{"compound": "Re3Lu on top of a-ZrO2, interfacial oxygen 7 nm⁻²", "method": "ML-r²SCAN", "remark": "a learned potential made the glass", "unrelaxed work of separation [J/m²]": 3.85}
{"compound": "Nb3Ta on top of a-Al2O3", "method": "ML-r²SCAN", "remark": "a learned potential made the glass", "unrelaxed work of separation [J/m²]": 2.92}
{"compound": "crystalline HfN on top of a-HfO2", "method": "ML-r²SCAN", "remark": "a learned potential made the glass", "unrelaxed work of separation [J/m²]": 2.78}
{"compound": "PtY on top of a-ZrO2", "method": "ML-r²SCAN", "remark": "a learned potential made the glass", "unrelaxed work of separation [J/m²]": 3.14}
{"compound": "Cd3W on top of a-HfO2", "method": "ML-r²SCAN", "remark": "a learned potential made the glass", "unrelaxed work of separation [J/m²]": 0.75}
{"compound": "Nb3Mn on amorphous Al2O3", "method": "ML-r²SCAN", "remark": "a learned potential made the glass", "unrelaxed work of separation [J/m²]": 2.68}
{"compound": "WZr on top of a-HfO2", "method": "ML-r²SCAN", "remark": "a learned potential made the glass", "unrelaxed work of separation [J/m²]": 3.34}
{"compound": "Al3Lu on amorphous SiO2", "method": "ML-r²SCAN", "remark": "a learned potential made the glass", "unrelaxed work of separation [J/m²]": 1.38}
{"compound": "crystalline HfTaN2 on top of a-HfO2, interfacial oxygen 7 nm⁻²", "method": "ML-r²SCAN", "remark": "a learned potential made the glass", "unrelaxed work of separation [J/m²]": 5.05}
{"compound": "crystalline Ta3V on amorphous Al2O3 with 4.5 O/nm² between them", "method": "ML-r²SCAN", "remark": "a learned potential made the glass", "unrelaxed work of separation [J/m²]": 2.25}
{"compound": "Bi3Pt on top of a-HfSiO4", "method": "ML-r²SCAN", "remark": "a learned potential made the glass", "unrelaxed work of separation [J/m²]": 0.14}
{"compound": "Ti3Mn on amorphous HfO2", "method": "ML-r²SCAN", "remark": "a learned potential made the glass", "unrelaxed work of separation [J/m²]": 3.86}